Machine-learning estimates, not calculations

Calculations on cubic yttrium dodecaboride (111) on a hexagonal hafnium diboride (0001) substrate with estimated r2SCAN+rVV10 yield an ideal work of separation (W_sep) of 8.7 J/m^2.
Calculations on A15 Nb3Te (110) on a rhombohedral PdCoO2 (0001) substrate with estimated r2SCAN+rVV10 yield an ideal work of separation (W_sep) of 5.7 J/m^2.
With estimated r2SCAN+rVV10, we obtain for hexagonal Pt2B (0001) on a cubic cobalt disilicide (111) substrate an ideal work of separation (W_sep) of 3.3 J/m^2.
With estimated r2SCAN+rVV10, we obtain for P-4m2 AlGaAs2(112) [zincblende (110)] on P213 RuSi(110) an ideal work of separation (W_sep) of 2 J/m^2.
With estimated r2SCAN+rVV10, we obtain for a film of calcium (111) on lithium fluoride (001) (rock salt type) (remark: this method failed a lab check: a work of adhesion's change between two substrates) a separation work of 0.3 J/m^2.
Calculations on Na(110) on In2O3(01−12) (corundum structure) with estimated r2SCAN+rVV10 (remark: this method failed a lab check: a work of adhesion's change between two substrates) yield a separation work of 1.3 J/m^2.
With estimated r2SCAN+rVV10, we obtain for Pnma Ir2Si(001) on R-3m RbTmS2(10-11) (remark: this method failed a lab check: work of separation) an ideal work of separation (W_sep) of 1 J/m^2.
With estimated r2SCAN+rVV10, we obtain for F-43m InSb(110) on Pnma YF3(111) an ideal work of separation (W_sep) of 0.5 J/m^2.
With estimated r2SCAN+rVV10, we obtain for rhombohedral nickel(II) sulfide (11-20) on an A15 Nb3Te (100) substrate an ideal work of separation (W_sep) of 3.4 J/m^2.
With estimated r2SCAN+rVV10, we obtain for orthorhombic Cu2SnTe3 (010) on a cubic YPt3 (100) substrate an ideal work of separation (W_sep) of 2.3 J/m^2.
With estimated r2SCAN+rVV10, we obtain for Pa-3 PdSb2(111) on R-3m RbLaSe2(0001) (remark: this method failed a lab check: work of separation) an ideal work of separation (W_sep) of 0.3 J/m^2.
Calculations on tetragonal copper dialuminide (101) on a cubic TiIr3 (111) substrate with estimated r2SCAN+rVV10 yield an ideal work of separation (W_sep) of 4.4 J/m^2.
With estimated r2SCAN+rVV10, we obtain for C2/m MgV2O6(001) on P-3m1 BaMg2Sb2(0001) an ideal work of separation (W_sep) of 0.5 J/m^2.
Calculations on tetragonal ditungsten boride (101) on a hexagonal titanium (10-11) substrate with estimated r2SCAN+rVV10 yield an ideal work of separation (W_sep) of 5.7 J/m^2.
With estimated r2SCAN+rVV10, we obtain for Pnnm FeSe2(101) on C2/m Ga2O3(100) an ideal work of separation (W_sep) of 0.4 J/m^2.
With estimated r2SCAN+rVV10, we obtain for tetragonal CuAu (001) on a tetragonal Ca4As2O (101) substrate (remark: this method failed a lab check: work of separation) an ideal work of separation (W_sep) of 2 J/m^2.
Calculations on antifluorite dirhodium phosphide (110) on an orthorhombic BaPd (010) substrate with estimated r2SCAN+rVV10 yield an ideal work of separation (W_sep) of 1.5 J/m^2.
Calculations on fcc lead (100) on a rock-salt sodium iodide (100) substrate with estimated r2SCAN+rVV10 (remark: this method failed a lab check: work of separation) yield an ideal work of separation (W_sep) of 0.3 J/m^2.
With estimated r2SCAN+rVV10, we obtain for Fm-3m Ag(110) on Pnma CaZrO3(100) (remark: this method failed a lab check: work of separation) an ideal work of separation (W_sep) of 0.9 J/m^2.
With estimated r2SCAN+rVV10, we obtain for P6222 NbGe2(10-11) on Cmcm ZrTe5(010) an ideal work of separation (W_sep) of 0.9 J/m^2.
Calculations on a film of iridium (001) on Sr-terminated strontium stannate (010) (orthorhombic perovskite type) with estimated r2SCAN+rVV10 (remark: this method failed a lab check: a work of adhesion's change between two substrates) yield a separation work of 1.2 J/m^2.
Calculations on hexagonal aluminum diboride (10-12) on a tetragonal dihafnium silicide (211) substrate with estimated r2SCAN+rVV10 yield an ideal work of separation (W_sep) of 3.7 J/m^2.
Calculations on hexagonal scandium diboride (11-20) on a CsCl-type HoHg (110) substrate with estimated r2SCAN+rVV10 yield an ideal work of separation (W_sep) of 3.2 J/m^2.
Calculations on hexagonal LiPd (0001) on a cubic rhodium silicide (100) substrate with estimated r2SCAN+rVV10 yield an ideal work of separation (W_sep) of 2.8 J/m^2.
With estimated r2SCAN+rVV10, we obtain for orthorhombic YGe (010) on a rhombohedral yttrium oxyfluoride (01-12) substrate (remark: this method failed a lab check: work of separation) an ideal work of separation (W_sep) of 1.1 J/m^2.
With estimated r2SCAN+rVV10, we obtain for orthorhombic trinickel boride (001) on a trigonal Ti6O (10-10) substrate an ideal work of separation (W_sep) of 5.3 J/m^2.
With estimated r2SCAN+rVV10, we obtain for P-4m2 Si3Ge(210) [diamond structure (310)] on P4/nmm AgLaOS(001) an ideal work of separation (W_sep) of 1.6 J/m^2.
With estimated r2SCAN+rVV10, we obtain for CaCu5-type ThIr5 (11-21) on a hexagonal Nb5N6 (10-12) substrate an ideal work of separation (W_sep) of 3.1 J/m^2.
With estimated r2SCAN+rVV10, we obtain for I4/mmm ZrH2(101) on Fm-3m Pt(110) an ideal work of separation (W_sep) of 4.2 J/m^2.
Calculations on Fm-3m SrO(100) on P4/nmm LaSF(001) with estimated r2SCAN+rVV10 yield an ideal work of separation (W_sep) of 0.4 J/m^2.
With estimated r2SCAN+rVV10, we obtain for cubic zinc selenide (110) on a tetragonal gold(I) iodide (001) substrate an ideal work of separation (W_sep) of 0.2 J/m^2.
With estimated r2SCAN+rVV10, we obtain for cubic Ba3SnO (100) on an orthorhombic Y4C5 (100) substrate an ideal work of separation (W_sep) of 1.6 J/m^2.